These calculated values have been blurred a little, so none is exact

Within approximate HSE06, Al on Si's site next to Sb on Si's site in Si-I is found to have a binding energy when E_F lies at the valence band's top of 0.73 eV.
Within approximate r2SCAN, B in interstitial configuration in the -1 charge state in rhombohedral YOF (remark: At the lowest form the closed shell isn't the lowest electronic state) is found to have a migration barrier (within the (0 0 1) plane) of 1.34 eV.
Within approximate HSE06, a complex of a N_Ge substitution and Sb in place of one Ge atom in germanium is found to have a neutral complex dissociation energy of 1.48 eV.
C on the Ga sublattice in the first coordination shell of a single Mn atom replacing Ga in wurtzite GaN [P63mc] was studied in approximate HSE06, where its transition level for +1/0 relative to the VBM equals 0.72 eV.
Within approximate HSE06, a complex of a Cd atom occupying a Ga site and Zn substituting for Ga in 3C-GaP is found to have a binding energy associated with Cd_Ga(-1) + Zn_Ga(-1) + 2 h⁺ → Cd_Ga–Zn_Ga(0) of 0.26 eV.
Within approximate HSE06, a complex of substitutional La on the Zr site and one La atom in place of a host Zr atom at nearest-neighbour separation in ZrSiO4 [I41/amd] is found to have a binding energy, neutral complex from neutral partners of 0.02 eV.
Within approximate HSE06, Y in place of one Ge atom in quartz-type GeO2 (remark: Y_Ge can rearrange into a lower defect) is found to have a transition level above valence band (0/-1) of 1.57 eV.
Within approximate HSE06, a nearest-neighbor pair of Nb at a Zr site and a Cl atom occupying an O site in monoclinic ZrO2 is found to have a transition level above valence band (+4/+2) of 0.8 eV.
Within approximate HSE06, a nearest-neighbor pair of silicon at a gallium site and copper on the gallium site in zinc-blende GaAs [F-43m] is found to have a 0/-1 level relative to the VBM of 0.42 eV.
The 1NN complex of substitutional Ta on the Hf site with La substituting for Hf in monoclinic HfO2 [P21/c] was studied in approximate HSE06 (remark: the host may rearrange around La_Hf–Ta_Hf(+2); the host may rearrange around La_Hf(+1)), where its defect-pair binding energy for La_Hf(+1) + Ta_Hf(+1) → La_Hf–Ta_Hf(+2) equals 0.72 eV.
Within approximate HSE06, the Al_Si-C_Si complex in β-Si3N4 [P63/m] is found to have a binding energy of the 0 complex of 0.75 eV.
Within approximate HSE06, C in place of one P atom paired with Se at a P site in zinc-blende InP is found to have a neutral-state association energy of 1.55 eV.
A Li_i interstitial beside a B_Si substitution in low quartz (SiO2) was studied in approximate HSE06, where its fixed-charge binding energy for B_Si(-1) + Li_i(+1) → B_Si–Li_i(0) equals 1.68 eV.
Within approximate HSE06, a C_N substitution next to Zr substituting for Al in wurtzite AlN (remark: at or just beyond a band edge in HSE06) is found to have a transition level below conduction band (-1/-2) of -0.35 eV.
F in place of one O atom paired with Hf at an Y site in cubic Y2O3 [Ia-3] was studied in approximate HSE06, where its binding energy for E_F pinned at the conduction band's bottom equals 0.11 eV.
Within approximate HSE06, Si replacing a Hf atom next to a vacant Hf site in hafnon, HfSiO4 is found to have a -1/-2 level, VBM-referenced of 2.06 eV.